Surrogate-model predictions for possibly hypothetical materials:

Compound & Space group & Theory & Volume-specific absorption cross-section σ$_{abs}$/V of a small sphere in H₂O (700–1350 nm) [μm²/μm³] \\
\hline
Sr$_{2}$Zr$_{6}$InCo$_{3}$Cu$_{5}$ & Cmmm & ML-r2SCAN & 5.69 \\
Ga4NiIr3Pt8 & Immm & ML-r2SCAN & 3.54 \\
Sr$_{3}$Pd$_{3}$Zn & C2/m & ML-r2SCAN & 7.65 \\
NbPd$_{6}$In & P4/mmm & ML-r2SCAN & 2.37 \\
CaNi$_{6}$Ge$_{4}$ & P$\bar{6}$m2 & ML-r2SCAN & 5.71 \\
La$_{3}$Mg$_{2}$Al$_{7}$Cu & P4/mmm & ML-r2SCAN & 3.85 \\
Ga$_{2}$Co$_{5}$CuIr$_{2}$PdRh$_{5}$ & P4/mmm & ML-r2SCAN & 3.37 \\
ZrNiPt & Cmcm & ML-r2SCAN & 4.17 \\
NiPd3 & Cmmm & ML-r2SCAN & 3.05 \\
ZnGa2Si2 & Ibam & ML-r2SCAN & 2.43 \\
La$_{2}$RhBi$_{3}$Zn$_{4}$ & P$\bar{4}$m2 & ML-r2SCAN & 4.68 \\
MgNiPdTe & F-43m & ML-r2SCAN & 7.55 \\